Machine-learning estimates, not calculations

When trigonal Si3N4(10-10) covered by SrCN2(01-12) is calculated with surrogate r²SCAN+rVV10, the work of separation is 1.9 J/m².
We ran surrogate r²SCAN+rVV10 on Pnma SrCaSi(001) on P212121 ZnO2H2(010) and found that its work of separation is 2.1 J/m².
We ran surrogate r²SCAN+rVV10 on K3As(0001) covered by Bi2Te3(0001) and found that its work of separation is 0.4 J/m².
When Ge2Sb2Te5(0001) covered by SrSiO3(10-1) is calculated with surrogate r²SCAN+rVV10, the work of separation is 0.3 J/m².